Estimates, from a fitted model

# ML-estimated lattice thermal conductivity [W/(m K)]; ML-estimated Debye temperature θ_D [K]
Cu₃SnP₇: 3.94 387
RbSe: 0.66 150
Zr3Ga7Au2: 3.29 314
Zr0.728Hf0.312Mn1.06P0.9: 10.5 451
Tm₀.₀₂₆₇La₀.₈₆₃₃Os₄Sb₁₂.₀₂: 1.76 269
Im3̄ Sr₀.₉₄Fe₃.₄Rh₀.₆Sb₁₂.₀₈: 1.48 283
Na₂In₂Ge₃Sb₁₂Te₂₅: 0.432 170
NbCoGe: 13.8 468
CsBa₂O₃: 1.72 219
NiAs₆Os: 5.7 331
Ce₀.₉₁Fe₃.₆Mn₀.₄Sb₁₁.₉₇: 1.42 288
ErNiCo: 5.7 254
MnPtPb₆: 0.84 127
Yb₀.₉₄Fe₄Sb₁₂.₀₅As₀.₀₂: 1.24 288
CuIn₀.₅Al₀.₅Te₂: 4.28 211
RuGe2Te: 3.65 286